# Predictions of a model fitted to DFT

We ran an ML model of the study of a defect (r²SCAN+rVV10, against HSE06's band edges, with one trapped carrier's self-interaction removed) on magnesium substituting for sodium (Mg_Na) in InNaSSe [R3m, No. 160] (remark: further charges may be stable) and found that its defect's formation energy in mid-gap, under the growth that favours it is -0.1 eV.